Estimated by a model fitted to DFT

Task: estimate the ML-estimated r2SCAN+rVV10 result for rhombohedral PdCoO₂(011̄5) deposited on cubic K(100).
Answer: work of separation per unit area 1.69 J/m2

Q: What does ML-estimated r2SCAN+rVV10 give for Pm-3m TaIr3(110) on P21/c LaTaO4(001) (remark: this method failed a lab check: work of separation)?
A: The work of separation per unit area is 2.21 J/m2.

Q: What does ML-estimated r2SCAN+rVV10 give for Im-3m K(110) on P-6m2 MoC(11-20)?
A: The work of separation per unit area is 1.11 J/m2.

Task: estimate the ML-estimated r2SCAN+rVV10 result for P63/mmc AlTi4N3(0001) on Pm-3m LaMg(100).
Answer: work of separation per unit area 2.39 J/m2